Q: What does ML-r2SCAN with HSE06 band edges give for the YSn3/zinc selenide (001) interface (remark: this method failed a lab check)?
A: The n-type Schottky barrier height is 0.58 eV.

Q: What does ML-r2SCAN with HSE06 band edges give for the Ti3Rh5/gallium nitride (000-1) interface (remark: this method failed a lab check)?
A: The n-type Schottky barrier height is 0.97 eV.

Task: estimate the ML-r2SCAN with HSE06 band edges result for the Y2Au/diamond(001) interface (remark: this method failed a lab check).
Answer: n-type Schottky barrier height 4.41 eV

Q: What does ML-r2SCAN with HSE06 band edges give for the Au5Sn/aluminum arsenide (110) interface (remark: this method failed a lab check)?
A: The n-type Schottky barrier height is 1.13 eV.

Q: What does ML-r2SCAN with HSE06 band edges give for the niobium monoboride/zinc sulfide (001) interface (remark: this method failed a lab check)?
A: The n-type Schottky barrier height is 1.12 eV.

Q: What does ML-r2SCAN with HSE06 band edges give for the Er3Si5/AlGaN2(000-1) interface (remark: this method failed a lab check; 4f levels left out)?
A: The n-type Schottky barrier height is 1.17 eV.

Q: What does ML-r2SCAN with HSE06 band edges give for the ScPt/O-terminated diamond(001) interface (remark: this method failed a lab check)?
A: The n-type Schottky barrier height is 3.84 eV.

Task: estimate the ML-r2SCAN with HSE06 band edges result for the TiNi2Ga/β-Ga2O3(100) interface (remark: this method failed a lab check).
Answer: n-type Schottky barrier height 0.15 eV

Task: estimate the ML-r2SCAN with HSE06 band edges result for Zr2Pd on 3C-SiC(001) (remark: this method failed a lab check).
Answer: n-type Schottky barrier height 0.29 eV

Task: estimate the ML-r2SCAN with HSE06 band edges result for the ScCu2Ga/silicon(110) interface, with interfacial In (remark: this method failed a lab check).
Answer: n-type Schottky barrier height 0.39 eV

Q: What does ML-r2SCAN with HSE06 band edges give for the FePt3/indium arsenide (110) interface (remark: this method failed a lab check)?
A: The n-type Schottky barrier height is -0.40 eV.

Q: What does ML-r2SCAN with HSE06 band edges give for the PtGa2/aluminum phosphide (001) interface (remark: this method failed a lab check)?
A: The n-type Schottky barrier height is 0.87 eV.

Task: estimate the ML-r2SCAN with HSE06 band edges result for the ScNiSi/aluminum nitride (000-1) interface (remark: this method failed a lab check).
Answer: n-type Schottky barrier height 2.08 eV

Q: What does ML-r2SCAN with HSE06 band edges give for the Ag3Sb/germanium(001) interface (remark: this method failed a lab check)?
A: The n-type Schottky barrier height is 0.62 eV.

Q: What does ML-r2SCAN with HSE06 band edges give for the Nb3Ga2/H-terminated diamond(001) interface (remark: this method failed a lab check)?
A: The n-type Schottky barrier height is 4.90 eV.

Task: estimate the ML-r2SCAN with HSE06 band edges result for the Fe3Pt/4H-SiC(0001) interface (remark: this method failed a lab check).
Answer: n-type Schottky barrier height 1.53 eV

Q: What does ML-r2SCAN with HSE06 band edges give for the palladium diarsenide/gallium nitride (10-10) interface (remark: this method failed a lab check)?
A: The n-type Schottky barrier height is 1.22 eV.

Task: estimate the ML-r2SCAN with HSE06 band edges result for the TiAl2/H-terminated diamond(001) interface (remark: this method failed a lab check).
Answer: n-type Schottky barrier height 4.91 eV

Q: What does ML-r2SCAN with HSE06 band edges give for the ScNi/SiGe(001) interface (remark: this method failed a lab check)?
A: The n-type Schottky barrier height is 0.33 eV.

Q: What does ML-r2SCAN with HSE06 band edges give for the TaPt3/germanium(110) interface (remark: this method failed a lab check)?
A: The n-type Schottky barrier height is 0.56 eV.

Task: estimate the ML-r2SCAN with HSE06 band edges result for the Lu5Si3/silicon(001) interface, with interfacial Sn (remark: this method failed a lab check).
Answer: n-type Schottky barrier height 0.20 eV

Q: What does ML-r2SCAN with HSE06 band edges give for the ScRh/H-terminated diamond(110) interface (remark: this method failed a lab check)?
A: The n-type Schottky barrier height is 4.65 eV.

Q: What does ML-r2SCAN with HSE06 band edges give for the nickel monosilicide/H-terminated diamond(110) interface (remark: this method failed a lab check)?
A: The n-type Schottky barrier height is 4.91 eV.

Task: estimate the ML-r2SCAN with HSE06 band edges result for Mn3Si on 3C-SiC(110) (remark: this method failed a lab check).
Answer: n-type Schottky barrier height 0.45 eV

Task: estimate the ML-r2SCAN with HSE06 band edges result for the chromium diphosphide/O-terminated diamond(001) interface (remark: this method failed a lab check).
Answer: n-type Schottky barrier height 3.00 eV

Q: What does ML-r2SCAN with HSE06 band edges give for the TaMoN/6H-SiC(0001) interface (remark: this method failed a lab check)?
A: The n-type Schottky barrier height is 0.88 eV.

Q: What does ML-r2SCAN with HSE06 band edges give for the HfPd3/β-Ga2O3(010) interface (remark: this method failed a lab check)?
A: The n-type Schottky barrier height is 0.45 eV.

Q: What does ML-r2SCAN with HSE06 band edges give for Ni on O-terminated diamond(111) (remark: this method failed a lab check)?
A: The n-type Schottky barrier height is 3.95 eV.

Task: estimate the ML-r2SCAN with HSE06 band edges result for the pentaniobium trisilicide/gallium phosphide (001) interface (remark: this method failed a lab check).
Answer: n-type Schottky barrier height 1.11 eV

Task: estimate the ML-r2SCAN with HSE06 band edges result for the platinum monobismuthide/silicon(111) interface (remark: this method failed a lab check).
Answer: n-type Schottky barrier height 0.70 eV

Q: What does ML-r2SCAN with HSE06 band edges give for the LaOs2/Cd2SeTe(001) interface (remark: this method failed a lab check)?
A: The n-type Schottky barrier height is -0.38 eV.

Task: estimate the ML-r2SCAN with HSE06 band edges result for Ti3Ir on AlGaN2(0001) (remark: this method failed a lab check).
Answer: n-type Schottky barrier height 0.79 eV